Values estimated by a neural network for materials that may not exist:

SrNi5As3 (Cmcm, #63) was studied in ML-vdW-DF-cx, where its estimated band gap E_g equals 0.00 eV.
an InxAl1−xAs (x = 0.9375)/ZnxCd1−xSe (x = 0.625) heterostructure, coherently strained to (001)-oriented GaAs0.5625Sb0.4375 was studied in ML-HSE06 + spin-orbit coupling (remark: this method failed a lab check), where its valence band offset of the first layer with respect to the second layer equals 0.95 eV.
Cs2CoS2 (Ibam) was studied in ML-r2SCAN+rVV10 (remark: without LO-TO splitting), where its highest optical phonon frequency at Γ equals 305 cm-1.
Within ML-r2SCAN with HSE06 band edges, ZrIr3 on diamond(110) (remark: this method failed a lab check) is found to have an electron injection barrier of 4.29 eV.
Li on Cd's site in CdCN2 (R-3m) was studied in ML-HSE06 hybrid DFT (remark: further charges may be stable), where its acceptor ionization energy (0/-) equals 0.11 eV.
Sr3MoO6 (P21/c, #14) was studied in ML-r2SCAN meta-GGA (remark: without LO-TO splitting), where its highest optical phonon frequency at Γ equals 761 cm-1.
Within ML-r2SCAN+rVV10, Al3Sc(111) on B-ended TiB2(0001) (aluminium diboride structure) (remark: this method failed a lab check) is found to have a work of interfacial separation per unit area of 3.87 J m⁻².
Within ML-r2SCAN with HSE06's shift, melt-quenched amorphous As-Te-Sb-P (18 at.% Te, 13 at.% Sb and 11 at.% P, balance As) (remark: a learned potential made the glass; this method failed a lab check) is found to have an estimated optical band gap E_g from the Tauc plot of 0.50 eV.